Rough figures, taken from calculations and perturbed at random.

For the binding energy (positive if they attract) (between neutral defects) of a Cd–P defect pair (Cd(In)–P(In)) in InP, approximate HSE06 yields about 1.3 eV.
Density functional theory with approximate HSE06 puts the binding energy (positive if they attract) (between neutral defects) for interstitial H next to interstitial H in zinc-blende ZnSe (F-43m) at about 3.45 eV.
Question: For C on S's site next to C on S's site in 2H-MoS2 (P63/mmc), what is the binding energy (positive if they attract) (between neutral defects) in approximate HSE06? Answer: 0.60 eV.
With exchange and correlation described by approximate HSE06, the binding energy (positive if they attract) (between neutral defects) for a N–N defect pair (N(O)–N(O)) in rutile GeO2 is -0.02 eV.
Note that the approximate HSE06 binding energy (positive if they attract) (between neutral defects) for an Ag–H defect pair (Ag(Cd)–H(i)) in CdTe is 1.93 eV.
In this work, the binding energy (positive if they attract) (between neutral defects) for Ga on Ge's site next to Sb on Ge's site in rutile GeO2 (P42/mnm) at the approximate HSE06 level is about 3.9 eV.
For the binding energy (positive if they attract) (between neutral defects) of a Ge–Ge defect pair (Ge(Ga)–Ge(Ga)) in GaN, approximate HSE06 yields about -0.31 eV.
Using approximate HSE06, we find that the binding energy (positive if they attract) (between neutral defects) for an Ag–Zn defect pair (Ag(Zn)–Zn(i)) in ZnO is 3.36 eV.
Evaluating the binding energy (positive if they attract) (between neutral defects) for a vacancy–H defect pair (v(O)–H(i)) in Si2N2O (Cmc2_1, no. 36) (remark: the atom fills the vacancy) with approximate HSE06 gives about 1.70 eV.
Within the approximate HSE06 approximation, the binding energy (positive if they attract) (between neutral defects) for C on As's site next to Si on Al's site in zinc-blende AlAs (F-43m) takes the value 2.71 eV.
Here the binding energy (positive if they attract) (between neutral defects) for an Al–Mg defect pair (Al(Ti)–Mg(Ti)) in anatase TiO2 (remark: the host may rearrange around Al_Ti–Mg_Ti(0)) is given by approximate HSE06 as 0.9 eV.
Approximate HSE06 predicts the binding energy (positive if they attract) (between neutral defects) for Al on Ge's site next to interstitial F in diamond-cubic Ge (Fd-3m) to be about 1.7 eV.
Approximate HSE06 binding energy (positive if they attract) (between neutral defects) for a Si–Si defect pair (Si(Al)–Si(Al)) in rhombohedral perovskite LaAlO3: -0.54 eV.
For Cd on Ga's site next to Fe on Ga's site in wurtzite GaN (P63mc), the approximate HSE06 binding energy (positive if they attract) (between neutral defects) is about 0.4 eV.
The short answer is that the approximate HSE06 binding energy (positive if they attract) (between neutral defects) for Ge on Zr's site next to Ge on Zr's site in monoclinic ZrO2 (P21/c) is about 0.06 eV.
